Machine-learning estimates, not calculations

[estimated r2SCAN+rVV10] tetragonal TaO2(110)/tetragonal SrO2(001) interface (remark: this method failed a lab check: work of separation): ideal work of separation (W_sep) = 0.8 J m-2
[estimated r2SCAN+rVV10] P63/mmc Sr(0001) on Pnma PtGe(011): ideal work of separation (W_sep) = 2.2 J m-2
[estimated r2SCAN+rVV10] cubic LaMg2(110)/cubic DyH2(111) interface: ideal work of separation (W_sep) = 1.3 J m-2
[estimated r2SCAN+rVV10] Os(0001) in contact with A-type sesquioxide-structured La2O3(0001) (remark: this method failed a lab check: a work of adhesion's change between two substrates): separation work = 1.2 J m-2
[estimated r2SCAN+rVV10] MAX-phase Zr2InN(0001)/MAX-phase V2GaC(0001) interface: ideal work of separation (W_sep) = 4.5 J m-2
[estimated r2SCAN+rVV10] Fm-3m LiI(110) on F-43m ZrCoBi(110): ideal work of separation (W_sep) = 1.2 J m-2
[estimated r2SCAN+rVV10] fcc Co(100)/1T'-MoTe2(001) interface: ideal work of separation (W_sep) = 1.3 J m-2
[estimated r2SCAN+rVV10] hexagonal AuSn(10-10)/β-ThCl4(001) interface (remark: this method failed a lab check: work of separation): ideal work of separation (W_sep) = 0.3 J m-2
[estimated r2SCAN+rVV10] orthorhombic Pd7Se4(010)/cubic Li2S(111) interface (remark: this method failed a lab check: work of separation): ideal work of separation (W_sep) = 0.9 J m-2
[estimated r2SCAN+rVV10] tetragonal Ta2Ni(101)/hexagonal Zn(0001) interface: ideal work of separation (W_sep) = 3.5 J m-2
[estimated r2SCAN+rVV10] hexagonal Ti2AlC(0001)/cubic LaPb3(111) interface: ideal work of separation (W_sep) = 2.8 J m-2
[estimated r2SCAN+rVV10] hcp Lu(10-10)/oP10-CrB4(100) interface: ideal work of separation (W_sep) = 5.2 J m-2